Calculated results with some random noise added

[approximate HSE06] monoclinic zirconium(IV) oxide (space group P2_1/c, monoclinic), defect pair of a C dopant on an O site and the O vacancy (remark: C_O–v_O(+6) may not be converged): ε(+6/0) − Ev = 2.87 eV
[approximate HSE06] InGaZnO4 (space group P2/m), W on In's site next to a vacancy of Zn, an ordered alloy: ε(+1/0) − Ev = 3.16 eV
[approximate HSE06] monoclinic hafnium(IV) oxide (space group P2_1/c, monoclinic), defect pair of an Al dopant on a Hf site and a Ti dopant on a Hf site: ε(-2/-3) − Ev = 5.37 eV
[approximate HSE06] tetragonal strontium titanium trioxide, defect pair of a La dopant on a Sr site and the Ti vacancy (remark: sensitive to the host's soft mode; the perfect host can distort, which the reference lacks; the host may rearrange around La_Sr–v_Ti(+1); La_Sr–v_Ti can rearrange into a lower defect): ε(+1/-3) − Ev = 1.15 eV
[approximate HSE06] 2H-aluminium nitride, defect pair of a Hf dopant on an Al site and an O dopant on a N site: pairing energy (energy released on pairing) for Hf_Al^{+1} + O_N^{+1} → (Hf_Al–O_N)^{+2} = -0.71 eV
[approximate HSE06] wurtzite GaN (space group P63mc), As on N's site next to Mn on Ga's site: pairing energy (energy released on pairing) for As_N^{0} + Mn_Ga^{+2} → (As_N–Mn_Ga)^{+2} = 1.32 eV
[approximate r2SCAN] Nb (space group Im-3m), Co migration by the vacancy mechanism, bcc, on Nb's site, paired with a vacancy of Nb: 3D migration energy barrier Em = 1.25 eV
[approximate HSE06] Al2O3 (space group C2/m), Sb migration by the interstitial mechanism, θ-phase, charge +5: migration energy (Em) parallel to [0 1 0] = 2.92 eV
[approximate HSE06] β-trisilicon tetranitride, defect pair of a P dopant on a Si site and a Ti dopant on a Si site: ε(+1/0) − Ev = 2.41 eV
[approximate r2SCAN] HfSiO4 (space group I41/amd), Pt migration by the interstitial mechanism, zircon-type, charge 0: migration energy (Em) parallel to [0 0 1] = 1 eV
[approximate HSE06] rhombohedral LaAlO3 (space group R-3c), vacancy of La next to a vacancy of O: ε(-1/-2) − Ev = 4.4 eV
[approximate HSE06] low quartz (silicon(IV) oxide), defect pair of a C dopant on an O site and a Sn dopant on a Si site (remark: C_O–Sn_Si(+3) may not be converged; C_O–Sn_Si(+2) may not be converged; the host may rearrange around C_O–Sn_Si(+2)): ε(+3/+2) − Ev = -0.33 eV